Neural-network predictions for real and hypothetical materials:

Within ML-r2SCAN+rVV10, Zr at infinite dilution in Bi-II is found to have a heat of solution from its element of 0.2 eV.
Ba at infinite dilution in cubic Pd (space group Fm$\bar{3}$m, no. 225) was studied in ML-DFT-r2SCAN, where its heat of solution from its element equals 0.6 eV.
S at infinite dilution in hexagonal Al (space group P6$_{3}$/mmc, no. 194) was studied in ML-DFT-r2SCAN, where its heat of solution from its element equals 0.8 eV.